Estimates, from a fitted model

Columns: ML-estimated fundamental gap [eV]; ML-estimated ΔH_f [eV/atom]; ML-estimated bulk modulus [GPa]; ML-estimated thermal conductivity [W m⁻¹ K⁻¹]; ML-estimated linear thermal expansion coefficient [10⁻⁶ K⁻¹]
Ga$_{0.9}$Er$_{0.1}$Se [#187]: 1.89 -0.9 39.9 4.79 10.0
EuAg$_2$SnS$_4$: 1.87 -0.9 42.2 0.65 12.4
Cs$_4$MnB$_2$O$_6$: 3.55 -2.3 37.2 1.02 20.2
RbInTi$_3$O$_8$: 3.29 -2.9 108 2.06 8.4
Rb$_2$Mg$_2$HgCl$_7$: 4.44 -2.0 25.8 0.63 26.2
Er2AuS3.05O0.95: 1.81 -2.0 77 1.43 10.0
Tl2As2SeO3: 1.95 -0.9 22.8 0.92 21.1
V$_2$Zn$_3$S$_8$: 1.59 -0.9 37.0 1.84 13.3
CaCu$_{2.4}$Co$_{0.6}$Ti$_4$O$_{12}$: 1.58 -2.6 211 2.87 9.7
CoC$_2$(ClN)$_2$: 3.72 -0.13 16.3 3.21 19.7
NaSnAsO$_4$: 3.81 -1.8 47.8 2.06 20.0
Dy3InS6: 2.07 -1.9 79 1.33 11.7
RbCuHfSe$_3$: 1.08 -1.3 37.4 0.84 18.9
HfS$_{0.63}$Se$_{1.37}$ [#164]: 1.35 -1.6 37.0 4.96 12.3
CsPbBr0.47Cl2.53: 2.84 -1.6 19.0 0.382 28.4
YbVS4: 1.17 -1.3 55 1.90 11.8
Cd$_{0.95}$Ba$_{0.05}$S: 2.45 -0.8 58 4.96 4.5
Rb9La13S24: 3.56 -2.2 37.9 1.81 14.3
Li6V8Cu9O32: 2.05 -1.9 84 2.55 11.5
NiSbS3: 1.01 -0.37 40.5 2.02 13.7
Ba$_{0.95}$Sr$_{0.05}$ZrS$_3$: 1.85 -2.1 74 1.40 12.9
Mg2NaGaTe4: 1.82 -0.9 28.0 1.07 18.6
HgH4C6N3Cl2: 3.36 0.07 11.7 1.60 27.8
Al2Ag2Bi1.9Au0.1Se3Cl8: 1.95 -1.0 23.7 0.394 18.3